| Formula | Space group | System | Functional | Remark | Result |
|---|---|---|---|---|---|
| cubic NbTiNdMgO6 | P-43m | - | ML-r²SCAN | 4f levels left out | predicted band gap Eg 0.00 eV |
| KCuAu2S2 | C2/m | Cu vacancy | ML-HSE06 | further charges may be stable | acceptor ionization energy (0/-1) 0.10 eV |
| tetragonal Sc8Co12Si5Ni25 | I4mm | - | ML-r²SCAN | - | free-carrier plasma frequency 2.33 eV |
| InxGa1−xSb (x = 0.3125)/In0.375Ga0.625As0.5625Sb0.4375 interface on a (110) MgS0.3125Te0.6875 substrate | - | - | ML-HSE06 with spin–orbit coupling | this method failed a lab check | band offset VBM(In0.3125Ga0.6875Sb) − VBM(In0.375Ga0.625As0.5625Sb0.4375) 0.29 eV |
| Al0.375Ga0.625As0.0625Sb0.9375/AlAs1−xSbx (x = 0.6875) interface on a (110) In0.49Ga0.51As substrate | - | - | ML-HSE06 with spin–orbit coupling | this method failed a lab check | band offset VBM(Al0.375Ga0.625As0.0625Sb0.9375) − VBM(AlAs0.3125Sb0.6875) 0.52 eV |
| orthorhombic Rh3Ta2Au intermetallic | Amm2 | - | ML-r2SCAN+rVV10 | - | predicted band gap Eg 0.00 eV |
| SrNi3As2O8(OH)2 | R-3m | (10-11) surface, from the bulk band edges | ML-HSE06 | - | valence band maximum below the vacuum level 6.38 eV |
| HfSi3Cl2O7 | Ccc2 | - | ML-r²SCAN | - | average linear thermal expansion coefficient at room temperature 7.0 ×10⁻⁶ K⁻¹ |
| tetragonal SrMoO4 (001)/cubic LiI (110), fit 2 | - | - | ML-r2SCAN+rVV10 | this method failed a lab check | work per unit area to separate the interface into two free surfaces 0.51 J/m^2 |
| RTP (RTP) | - | - | ML-r2SCAN+U | - | predicted band gap Eg 3.68 eV |
| ThNi2Si2C | I4/mmm | - | ML-r²SCAN | - | predicted band gap Eg 0.00 eV |
| amorphous Ge26Sb10Se56Te8 | - | - | ML-r²SCAN | a learned potential made the glass | static dielectric constant ε0 12.9 |